Formula & Space group & System & Method & Remark & Result \\
\hline
PdPtSb$_6$ (31$\bar{1}$) surface & C2/m & - & ML-r2SCAN+rVV10 & - & work function 4.66 eV \\
amorphous Si86Ti14 oxynitride with 34% N & - & - & an ML model of a learned potential & - & density 2.69 g/cm³ \\
crystalline IrMo/a-Al$_2$O$_3$ interface, with 4.5 interfacial O atoms per nm² & - & - & ML-r²SCAN & a learned potential made the glass; this method failed a lab check & effective work function 5.21 eV \\
Al0.9375Ga0.0625As/In0.4375Al0.5625As on InP(001) & - & - & ML-HSE06+SOC & this method failed a lab check & hole barrier from the first layer into the second -0.05 eV \\
AcBr$_3$ (actinium tribromide) & P6$_3$/m & Br vacancy & ML-r2SCAN+rVV10 with HSE06 band edges & further charges may be stable & transition level above valence band (0/-1) 4.69 eV \\
amorphous Ag31Se69 & - & - & ML-r2SCAN+rVV10 & a learned potential made the glass & Young's modulus 28.7 GPa \\
BAsS4 & P21/c & - & ML-r2SCAN+U and HSE06 & - & electronic permittivity 4.48 \\
LaHfPd$_2$ (111) surface & P4/mmm & - & ML-RPBE & - & adsorption energy of H by RPBE -0.55 eV \\
MoCo8 & I4/mmm & - & ML-r2SCAN+rVV10 & - & energy of formation 0.11 eV per atom \\
a-As$_{0.48}$Te$_{0.38}$Se$_{0.14}$ & - & - & ML-r2SCAN+rVV10 & a learned potential made the glass & formation energy 0.09 eV/atom \\
InP$_{1-x}$Sb$_x$ (x = 0.5)/In$_x$Al$_{1-x}$As (x = 0.0625) heterostructure (substrate: InP(001)) & - & - & ML-HSE06+SOC & this method failed a lab check & hole barrier from the first layer into the second 0.87 eV \\
NpIn3 & Pm-3m & - & ML-r²SCAN & - & plasma frequency 4.33 eV \\
FeSi$_3$ & C2/m & - & ML-r²SCAN & - & plasma frequency 1.96 eV \\
MgBeTe$_2$ & I$\bar{4}$2d & neutral Mg vacancy, under magnesium-rich conditions & ML-r2SCAN+rVV10 & - & defect formation energy 3.95 eV \\
SrCa$_3$AgSb$_3$O$_{12}$ & P$\bar{3}$1c & - & ML-HSE06 & - & estimated band gap 2.45 eV \\
ScZr2Pd & I4/mmm & (301) surface & ML-RPBE & - & adsorption energy of O by RPBE -3.20 eV \\
AgMg$_2$GaSe$_4$ (110) surface & Pmn2$_1$ & - & ML-r²SCAN & - & ionization potential 6.02 eV \\
PbGe$_{15}$O$_{32}$ & C2 & - & ML-r²SCAN & - & mean electron mass 0.31 electron masses \\
La$_6$CoTl$_2$ (111) surface & Cmmm & - & ML-r²SCAN & - & adsorption energy of CH3 by r2SCAN -0.06 eV \\
amorphous Ge50Te21Se29 & - & - & ML-r2SCAN with HSE06's shift & a learned potential made the glass; this method failed a lab check & estimated Tauc gap 0.55 eV \\
1L-BiOI/As(0001) interface & - & - & ML-r2SCAN+rVV10 & - & unrelaxed work of separation 0.23 J/m² \\
Ba$_2$TaAlP$_4$ & I$\bar{4}$ & - & ML-HSE06 & - & estimated band gap 1.41 eV \\
MnCoSi (101) surface & Pnma & - & ML-r²SCAN & - & work function 4.34 eV \\
K(110) on top of Y$_2$Si$_2$O$_7$(110) & - & - & ML-r2SCAN+rVV10 with HSE06 band edges & - & electron barrier 1.23 eV \\
UCoV (10$\bar{1}$0) surface & P$\bar{6}$2m & - & ML-r²SCAN & - & work function 3.34 eV \\
Fe$_{0.8}$Zr$_{0.09}$Si$_{0.11}$ metallic glass & - & - & ML-r²SCAN & a learned potential made the glass; the modulus is about 15% above a fully relaxed glass's & Young's modulus 140 GPa \\
Mn$_{15}$Si & P$\bar{6}$m2 & - & ML-r²SCAN & - & bulk modulus 77 GPa \\
Ir(111) on Ti-ended Ti2SC(0001) (211 MAX structure) & - & - & ML-r2SCAN+rVV10 & this method failed a lab check & work of separation 6.02 J/m² \\
ZrSc$_3$Ga$_4$AgIr$_5$ & Imm2 & - & ML-r²SCAN & - & bulk modulus 168 GPa \\
YIr$_5$ & P6/mmm & Ir–Y exchange defect, charge: 0 & ML-r²SCAN & - & energy to exchange two nearby atoms 3.66 eV \\
amorphous La81Nb19 oxide & - & - & ML-r2SCAN+rVV10 & a learned potential made the glass & Young's modulus 80 GPa \\
Al0.125Ga0.875As/In0.125Ga0.875As0.875Sb0.125 on InP(001) & - & - & ML-HSE06+SOC & this method failed a lab check & electron barrier from the first layer into the second -0.18 eV \\